Estimates for ideal, clean interfaces

Formula & Functional & Work of interfacial separation [J m⁻²] \\
\hline
cubic LiZn(111)/hexagonal Ti$_{5}$Si$_{3}$(0001) & ML-predicted r2SCAN+rVV10 & 2.62 \\